Estimates, from a fitted model

# ML-estimated work function φ [eV]; ML-estimated highest phonon frequency [cm⁻¹]; ML-estimated melting temperature [K]; ML-estimated volume per atom [Å³ per atom]; ML-estimated thermal conductivity k [W/(m K)]
B6Ge: 5.12 1199 1523 9.99 36.9
Fe0.4Sr0.6Se0.963: 3.64 245 1494 26.3 1.40
Y1.7Cr0.3Te3: 4.57 207 1561 29.2 0.86
CuGa2S4 (P4/ncc): 5.85 378 1216 19.95 2.74
Te2TlBi0.57Sb0.43: 4.75 111 890 33.4 0.80
Cs2F6Te: 4.77 535 792 20.7 0.68
Rh0.99Ir0.01: 5.29 239 2191 13.77 159
AsRh2S (P63/mmc): 5.01 398 1340 15.30 6.4
TlBi0.76Gd0.24Te2: 4.62 125 1027 33.6 0.65
SiZn2: 4.59 263 991 17.36 8.5
Sn0.8Pb0.2: 4.23 123 486 28.6 25.7
BFeMgS4: 4.97 784 1220 18.37 2.45
germanium monoxide: 5.52 571 1023 15.04 6.4
Gd2GeTe4: 4.43 181 1369 30.6 0.69
Fe3Sc2Te6: 4.79 248 1295 24.5 1.83
STe: 4.97 316 589 27.7 1.91
N2PbZn: 4.90 601 1232 14.56 17.0
As6Mg: 4.88 299 881 23.0 2.52
NdTe6 (Pm-3m): 4.74 162 960 33.1 15.0
Mn0.4Sr0.6B6: 3.67 1139 2379 9.09 14.0
CuFSnTe: 4.83 251 894 20.5 2.74
GeNb: 4.38 307 1976 16.62 15.6
C3Cu2H5I2N4O: 5.10 3377 544 14.76 1.56
BaCrSe4: 4.66 326 1187 27.9 1.04